Predictions of a model fitted to DFT.

ML-r2SCAN+U gives Nb3Bi3Ir4W2O24 (Cmmm) a shear modulus of 90 GPa.

ML-r2SCANh predicts that ordered In0.4Ga0.6As (Cmc21) has a static dielectric constant of 13.8.

ML-r2SCAN+rVV10 with HSE06 band edges predicts that the BaPdS2(010) [Cmcm]/RbNdS2(0001) [R-3m] interface (remark: 4f levels left out) has a valence offset (film less substrate) of -0.03 eV.

ML-HSE06 predicts that Ga2ZnBeTa2O10 (C2/c) (remark: without LO-TO splitting) has a highest zone-center phonon frequency of 928 cm-1.

ML-r2SCAN with HSE06 band edges predicts that the Cd2SeTe(001)–Au3Cu interface (remark: this method failed a lab check) has an electron barrier of 0.13 eV.

ML-r2SCAN+rVV10 with HSE06 band edges gives Pnma Pt2Ge3(100) on R-3m KSmS2(0001) (remark: this method failed a lab check; 4f levels left out) an electron barrier of 2.62 eV.

ML-r2SCAN+rVV10 gives a (0001)-oriented Er2CTe surface (P63/mmc) a work function of 5.09 eV.

ML-r2SCAN+rVV10 with HSE06 band edges gives P63mc ZnS(10-10) [4H polytype] on P63/mmc BaAgSb(10-10) a valence offset (film less substrate) of -2.57 eV.

ML-HSE06 gives a vacancy on the Th sublattice in ThOF2 (thorium oxyfluoride) (P-3c1) (remark: further charges may be stable) a transition level above valence band (+1/0) of 1.50 eV.

ML-r2SCAN, quasi-harmonic to first order gives AlSmCaO4 (I4mm) a mean linear thermal expansion at 300 K by r2SCAN of 9.4 10⁻⁶/K.

ML-HSE06 gives a-Pb11Ge26Si10Se4S49 (remark: a learned potential made the glass) an estimated gap without tail states of 2.41 eV.

ML-r²SCAN predicts that IrCaSb2O8 (Cmmm) has an electronic permittivity by r2SCAN of 5.91.

ML-HSE06 gives Ru2MnSe5 (P21) an estimated band gap of 0.00 eV.

ML-HSE06+SOC predicts that AlAs0.5625P0.4375/GaAs0.75Sb0.25 on In0.28Ga0.72As(001) (remark: this method failed a lab check) has a hole barrier from the first layer into the second of -0.89 eV.

ML-r²SCAN gives ordered Mg0.75Zn0.25S (P-43m) (remark: without LO-TO splitting) a highest zone-center phonon frequency of 352 cm-1.

ML-HSE06 gives ordered K0.5Na2.5P (Immm) an estimated band gap of 0.63 eV.

ML-r2SCAN+rVV10 predicts that Mn3O4 (trimanganese tetraoxide) (P21/c) (remark: without LO-TO splitting) has a highest zone-center phonon frequency of 631 cm-1.

ML-r2SCAN+rVV10 predicts that a-Ge31Sb21Te22Se26 (remark: a learned potential made the glass) has a density of 5.34 g/cm³.

ML-r²SCAN gives the AlGaSb2(110)–tungsten monoboride interface an interface energy of 1.55 J/m².

ML-r2SCAN with HSE06 band edges predicts that N substituting for O in NZP-type SrZr4P6O24 (remark: further charges may be stable) has a transition level above valence band (+1/0) of 1.49 eV.

ML-RPBE predicts that a (001)-oriented ZrTh4S5 surface (I4/m) has an adsorption energy of H by RPBE of -0.32 eV.

ML-r²SCAN predicts that Pb2PtGeO6 (P21/c) has a mean electron effective mass of 0.68 m_e.

ML-r²SCAN predicts that Ti60Al34Zr6 amorphous alloy (remark: a learned potential made the glass; the modulus is about 15% above a fully relaxed glass's) has a Young's modulus of 115 GPa.

ML-r2SCAN+D3 predicts that a-Ga6Si14Se4S76 (remark: a learned potential made the glass) has an estimated gap without tail states of 2.15 eV.